These calculated values have been blurred a little, so none is exact

At the approximate HSE06 level, Si at a site normally held by Al with the N_O substitutional defect as its nearest neighbour in θ-Al2O3 shows a reaction energy gain for N_O(+1) + Si_Al(+1) → N_O–Si_Al(+2) of -0.91 eV.
At the approximate HSE06 level, the 1NN complex of Y on the Hf sublattice with Y on the Hf sublattice in polar orthorhombic HfO2 shows a pair binding energy at total charge -2 of -0.15 eV.